Compound	Space group	Theory	Conduction spin splitting [meV]
CsLiHgS2	I-4m2, #119	ML-r²SCAN+SOC	0.0
Ag2HgGeSe3O	Cm	ML-r²SCAN+SOC	5.1
Be35RhO36	P3m1, #156	ML-r²SCAN+SOC	0.0
C20H13I	R-3	ML-r²SCAN+SOC	0.0
Ra3Bi2WO9	P-3m1, #164	ML-r²SCAN+SOC	0.0
HPO3	P2_1/c, #14	ML-r²SCAN+SOC	0.0
Rb3AgAs4	Pmmn, #59	ML-r²SCAN+SOC	0.0
MgIn2F8	C2/m	ML-r²SCAN+SOC	0.0
SrGa2Cl8	C2/m, #12	ML-r²SCAN+SOC	0.0
BiSI (bismuth sulfoiodide)	Pnma, #62	ML-r²SCAN+SOC	0.0
Sr2SnO4 (strontium orthostannate)	Pbca, #61	ML-r²SCAN+SOC	0.0
Cs2SeOF4	Cmcm	ML-r²SCAN+SOC	0.0